InHO (C2/m) by ML-r2SCAN+rVV10 => valence-band hole effective mass 1.28 mₑ
K8TaSb3Mo3O23 (P1, no. 1) by ML-DFT-r2SCAN => valence-band hole effective mass 22.7 mₑ
Na2Ni3Cl8 (R-3m) by ML-r2SCAN+U+rVV10 => valence-band hole effective mass 3.3 mₑ
NiTi13Ge2O32 (Immm, no. 71) by ML-r2SCAN+U => valence-band hole effective mass 2.01 mₑ
C12H12CrNaO12 (C2221, no. 20) by ML-r2SCAN+rVV10 => valence-band hole effective mass 8.9 mₑ
pentasodium aluminate (Na5AlO4) (P21/m, no. 11) by ML-DFT-r2SCAN => valence-band hole effective mass 11.5 mₑ
Ba3ZrV2O9 (P21, no. 4) by ML-r2SCAN+U => valence-band hole effective mass 5.5 mₑ
C8H16Br3N4S2Tl (P-1, no. 2) by ML-r2SCAN+rVV10 => valence-band hole effective mass 4.9 mₑ
C12H10Co2N16 (P-1, no. 2) by ML-r2SCAN+rVV10 => valence-band hole effective mass 8.9 mₑ
RbLiCN2 (P4/nmm, no. 129) by ML-HSE06 with spin-orbit coupling where it matters, averaged at 300 K, over all directions => average hole effective mass (HSE06) 1.84 mₑ
TlCu2AsPd2F16 (R-3m) by ML-DFT-r2SCAN => valence-band hole effective mass 3.02 mₑ
Li3Pu3VBr2F15 (C2/c) by ML-r2SCAN+rVV10 => valence-band hole effective mass 24.5 mₑ
CsYCr2O8 (P-3m1) by ML-DFT-r2SCAN => valence-band hole effective mass 4.1 mₑ
K2BeTe2 (P2221, no. 17) by ML-r2SCAN+rVV10 => valence-band hole effective mass 1.20 mₑ
C10H9TaO2S (P-1) by ML-r2SCAN+rVV10 => valence-band hole effective mass 7.7 mₑ
Na2CuAlAs2 (Ibam) by ML-DFT-r2SCAN => valence-band hole effective mass 0.53 mₑ